Estimates from a network trained on simulations for materials that may not exist (not simulated directly)

We ran ML-r²SCAN+rVV10 on Y4PSe3 (space group I4/mmm) and found that its elastic modulus (E) is 125 GPa.
When K4BeAs2 (space group R-3m) is calculated with ML-r²SCAN+rVV10, the gravimetric heat capacity at constant volume (298 K) is 0.525 J/(g K).
We ran ML-r2SCAN meta-GGA on Ru2TiP3 (space group No. 12) and found that its universal anisotropy is 0.54.
We ran ML-r2SCAN meta-GGA on Mg2Ni2Sr (space group C2/m) and found that its (ρλ)_max (worst transport axis) is 21.5 ×10⁻¹⁶ Ω m².
We ran ML-r2SCAN meta-GGA on Er5MgZn6 (space group No. 71) and found that its optical absorption per unit volume of a small spherical particle in water between 400 and 700 nm is 15.7 μm²/μm³.
We ran ML-r²SCAN+rVV10 on a (10-1)-oriented CuPSe4 surface (space group No. 15) and found that its tensile surface stress τ averaged over in-plane directions is 0.00 N/m.
When Rb2ZnRuF8 (space group Fdd2) is calculated with ML-r²SCAN and HSE06, the highest e31,f under substrate clamping is 0.093 C/m².
When Hf3MnV2In3 (space group No. 123) is calculated with ML-r2SCAN meta-GGA, the stiffness matrix element C44 is 76.6 GPa.
When Ce5MgSn3 (space group No. 193) is calculated with ML-r2SCAN meta-GGA, the spin polarization at EF is 84 %.
We ran ML-r2SCAN meta-GGA on YTi3Rh4 (space group No. 55) and found that its reflectance R(λ_dip) is 46.6 %.
When Na3U4O12 (space group No. 148) is calculated with ML-r²SCAN+U shifted to the HSE06 gap, the real part of the complex refractive index at 589 nm is 2.08.
We ran ML-r2SCAN meta-GGA on Pd3Cu12Si4 (space group No. 220) and found that its plasmonic figure of merit −ε′/ε″ at 633 nm is 0.31.
We ran ML-r2SCAN meta-GGA on Na3(SeO4)F (space group I4/mcm) and found that its bulk-to-shear modulus ratio is 1.69.
We ran ML-r2SCAN meta-GGA on BaMg3(P2O7)2 (space group No. 14) and found that its elastic modulus (E) is 136 GPa.
When SnScCuSe2S (space group Cmcm) is calculated with ML-r2SCAN meta-GGA, the conduction-band effective mass along c is 1.11 m_e.
When Ba6Ti3SnRu2O18 (space group Fm-3m) is calculated with ML-DD-r²SCANH with spin-orbit coupling, the lowest direct band-to-band transition energy minus band gap in DD-r2SCANH is 0.038 eV.